A fitted model's guesses (not calculations)

Calculations on LiZn2BO4 (space group #121) with ML-DFT (r2SCAN) (remark: without LO-TO splitting) yield a top optical phonon of 871 cm⁻¹.
With ML-DFT (r2SCAN), we obtain for amorphous silicon lanthanum strontium magnesium oxide (La/(Si+La+Sr+Mg) = 0.27, Sr/(Si+La+Sr+Mg) = 0.24, Mg/(Si+La+Sr+Mg) = 0.08) (remark: a learned potential made the glass) a formation energy of -3.29 eV/atom.
Calculations on Ru2B3 on BAs(001) with ML-r2SCAN with HSE06 band edges (remark: this method failed a lab check) yield an electron barrier of 1.32 eV.
Calculations on Sc3In on AlGaAs2(001) with ML-r2SCAN with HSE06 band edges (remark: this method failed a lab check) yield an electron barrier of 0.53 eV.
Calculations on MgPd2Ga (space group #225) with ML-DFT (r2SCAN) yield a plasma frequency of 7.81 eV.
With ML-HSE06 with spin–orbit coupling, we obtain for In0.625Al0.375As0.9375P0.0625/AlAs on GaAs(001) (remark: this method failed a lab check) an electron barrier from the first layer into the second of 0.17 eV.
Calculations on amorphous Y-O (33 at.% O, balance Y, ρ = 1.927 g/cm³) with ML-r2SCAN+rVV10 (remark: a learned potential made the glass) yield a Young's modulus of 66 GPa.
Calculations on Hf3TaZn12 (space group P4/mmm) with ML-DFT (r2SCAN) yield an energy of formation of -0.19 eV per atom.
With ML-DFT (r2SCAN), we obtain for Tb2Ni2Zn(100) (space group #71) a work function of 2.94 eV.
With ML-DFT (r2SCAN), we obtain for hafnium digermanide (space group #70) (remark: without LO-TO splitting) a top optical phonon of 234 cm⁻¹.
Calculations on a solid solution of beryllium in copper at a temperature of 850 K with ML-DFT (r2SCAN) yield a free energy of segregation to grain boundaries of -0.40 eV.
Calculations on the Mg(10-10)/single-layer GaS junction with ML-r2SCAN+rVV10 yield a unrelaxed work of separation of 0.28 J/m².
With ML-DFT (r2SCAN), we obtain for LaPdCu(101) (space group #63) a work function of 3.04 eV.
Calculations on the tin–lead anti-site defect pair in Pb3Sn (space group #221) (charge: 0) with ML-DFT (r2SCAN) yield an energy to exchange two nearby atoms of 0.03 eV.
With ML-DFT (r2SCAN), we obtain for Sc4NiCu2Ga (space group #202) an energy of formation of -0.41 eV per atom.
Calculations on HfCa/SiO2 with ML-DFT (r2SCAN) (remark: a learned potential made the glass) yield a unrelaxed work of separation of 2.86 J/m².
With ML-DFT (r2SCAN), we obtain for Mg4Zn3Ni3Se2S8 (space group #2) an electronic permittivity of 6.82.
With ML-DFT (r2SCAN), we obtain for Gd3YV4O16 (space group #21) a static permittivity of 11.9.
With ML-r2SCAN and r2SCAN+rVV10, we obtain for Rb3Sc3TiSe8 (space group #166) an electronic permittivity of 6.68.
Calculations on RuSi2O6 (space group #162) with ML-r2SCANh yield an electronic permittivity of 5.32.
Calculations on P6/mmm NbAu2(10-10) on F-43m ZnS(110) with ML-r2SCAN+rVV10 (remark: this method failed a lab check) yield a work of separation of 2.17 J/m².
Calculations on the Ta3Sb/Ge(110) interface with ML-DFT (r2SCAN) yield an interface energy of 0.88 J/m².
With ML-r2SCAN+rVV10, we obtain for amorphous Se-Sb-Ge (37 at.% Sb and 17 at.% Ge, balance Se) (remark: a learned potential made the glass) a Young's modulus of 23.6 GPa.
With ML-DFT (r2SCAN), we obtain for Si2Ag3BiPt13Rh3 (space group #107) an estimated band gap of 0.00 eV.